Estimates, from a fitted model

# ML-estimated thermal conductivity [W/mK]; ML-estimated enthalpy of formation [eV/atom]; ML-estimated bulk modulus [GPa]
ordered Si0.5Sn0.5P, 11.4 -0.19 56
Br9Nb2Rb5S4, 0.51 -1.5 14
AgCoSe2, 4.44 -0.29 73
CeNi4Sb12, 7.2 -0.32 90
Ce8Si18Ge11, 18.6 -0.48 90
Co2O3, 17.2 -1.3 240
Cd0.59Pd0.41O, 5.0 -1.0 140
Ba5.64Eu0.36Cr2S10, 0.88 -1.9 46